Surrogate-model predictions

According to ML-HSE06, the nearest-neighbour pair of Mo occupying one C site and one Cd atom in place of a host C atom in 4H-SiC has a binding energy (positive if they attract) (Cd_C(-2) + Mo_C(+1) → Cd_C–Mo_C(-1)) of 1.32 eV.
At the ML-HSE06 level, Hf substituting for Ge paired with Sn in place of one Ge atom in quartz-type GeO2 shows an energy released by the reaction Hf_Ge(0) + Sn_Ge(0) → Hf_Ge–Sn_Ge(0) of -0.07 eV.
According to surrogate r2SCAN, Ta migration by the interstitial mechanism in ZrO2 [P21/c] (monoclinic, charge +3) has a migration barrier of 2.5 eV.
At the ML-estimated HSE06 level, F on N's site next to W on B's site in zinc-blende BN shows a binding energy of the complex formed via F_N(+2) + W_B(+2) → F_N–W_B(+4) of -1.97 eV.
According to ML-HSE06, a complex of Nb in place of one Ga atom and Ta at a Ga site in In0.5Ga0.5As, with In and Ga in alternate (001) planes (the real alloy is mostly random) has a binding energy (Fermi level at the conduction band's bottom) of 0.26 eV.
According to estimated HSE06, C on Ga's site next to P on Sb's site in zinc-blende GaSb has a binding energy when E_F lies at mid-gap of -0.2 eV.
According to surrogate HSE06, a complex of a single Mn interstitial and W on the In sublattice at nearest-neighbour separation in crystalline InGaZnO4, with Ga and Zn ordered in rows has a binding energy (Fermi level at mid-gap) of -1.33 eV.
According to surrogate HSE06, a single C interstitial next to Ti on the Si sublattice in HfSiO4 [I41/amd] has a binding energy (positive if they attract) (Ti_Si(-1) + C_i(-2) → Ti_Si–C_i(-3)) of 0.09 eV.